Estimates, from a fitted model

Columns: ML-estimated enthalpy of formation from the elements [eV/atom]; ML-estimated compression modulus [gigapascals]; ML-estimated Young's modulus [GPa]
Rh4Ni2Pr3F30 is -2.5 34 46.5
Cu3Te3Sb is -0.14 35 35.7
Hg22V3 is 0.07 43 23.8
Ga3Cr3Sc2La9O30 is -3.2 130 137
LuNaCs2F6 is -3.6 37 51
Cu2Se2FeBrO7 is -1.0 46 64
BrH4ClO4 is -0.32 12 16.2
Br2O5 (P63/mmc) is 0.06 17 29.4
hexagonal NiV (No. 194) is -0.14 180 209
Na19As3Cl4O19 is -1.8 44 56
Au2MnK3F11 is -2.2 27 31.8
tetragonal GdCsTe4 (No. 125) is -1.1 28 37.1
Pd2MnPb is -0.41 110 70
NaVSe3 is -0.8 24 25.4
Al5Pd is -0.37 100 140
VAs3O5 is -1.6 36 58